Properties predicted by machine learning (not simulated directly):

Calculations on CsCo4Ni3Ag6F25 (#85) with ML-r2SCAN+U yield a mh* of 12 m_e.
With ML-DFT-r2SCAN, we obtain for YTiNbO6 (#163) a mh* of 2.8 m_e.
Calculations on K2ZnSnTe4 (#121) with ML-r2SCAN+rVV10 yield a mh* of 0.7 m_e.
Calculations on Rb2PuI6 (Fm-3m) with ML-r2SCAN+rVV10 yield a mh* of 1.3 m_e.
Calculations on K2ZnGeTe4 (I-42m) with ML-r2SCAN+rVV10 yield a mh* of 0.7 m_e.
With ML-DFT-r2SCAN, we obtain for Al2SiO5 (#2) a mh* of 3.2 m_e.
Calculations on Rb2HPO3·H2O (#14) with ML-r2SCAN+rVV10 yield a mh* of 17 m_e.
Calculations on CrV3O6 (Ia-3) with ML-r2SCAN+U yield a mh* of 5 m_e.
With ML-r2SCAN+rVV10, we obtain for Ce4Zr2SbP3Se16 (P-1) a mh* of 16 m_e.
Calculations on Li3ScO3 (P21/m) with ML-r2SCAN+rVV10 yield a mh* of 2.0 m_e.
With ML-DFT-r2SCAN, we obtain for Cs2Co2Ni7O12 (#14) a mh* of 4 m_e.
With ML-r2SCAN+rVV10, we obtain for MgCl2·10H2O (#12) a mh* of 12 m_e.